# A fitted model's guesses for known or invented materials (not calculations)

Compound & Symmetry & System & Theory & Result \\
\hline
rhombohedral BaCr3O10 & R-3m & - & ML-r2SCANh & ε∞ 3.55 \\
Sc(0001) on ZrO2(101) (tetragonal zirconia structure) & - & - & ML-r2SCAN+rVV10 with HSE06 band edges & Ec − EF at the interface 0.96 eV \\
tetragonal Sn & I41/amd & single rhodium impurity atom & ML-DFT (r2SCAN) & ΔH_sol (elemental solute reference) -0.41 eV \\
CuAg2Zn3 & Cmmm & (110) surface & ML-DFT (r2SCAN) & r2SCAN Ead(OOH) 3.34 eV \\